Rough figures, taken from calculations and perturbed at random.

Going by approximate r²SCAN, the Q (diffusion) for migration of the Al_Rh–Va_Rh pair in Rh should be about 3.9 eV.
We report the approximate r2SCAN with HSE06 band edges E_c − E_F at the interface for CuAl2 in contact with BAs(001) (remark: this method failed its lab check) as about 1.4 eV.
With the approximate HSE functional, the complex binding energy (energy cost of separating the pair) for neutral pair from neutral constituents for the Y–Sr complex (Y_Hf–Sr_Hf) in monoclinic HfO2 (remark: the host may rearrange around Sr_Hf–Y_Hf(0); the host may rearrange around Sr_Hf(0)) works out to 0.5 eV.
For reference, the approximate HSE energy of segregation to the interface from within GaAs for interstitial Cu at the Al0.25Ga0.75As/GaAs(001) interface (2D concentration of 1.56×10¹⁴ atoms per cm²) is about -0.1 eV.
Here the complex binding energy (energy cost of separating the pair) for neutral pair from neutral constituents for the S–In complex (S_O–In_Hf) in monoclinic HfO2 (remark: a level of In_Hf–S_O may be missing) is given by approximate HSE as about 1.72 eV.
In the case of migration of the Zn_Ag–Va_Ag pair in Ag, the solute-vacancy binding energy (positive = attractive) from approximate r²SCAN is 0.0 eV.
Method: approximate r²SCAN; property: migration barrier E_m in the [0 0 1] direction; structure: Ge migration by the interstitial mechanism in Si3N4 (P63/m, β-phase, charge +2); value: 0.1 eV.
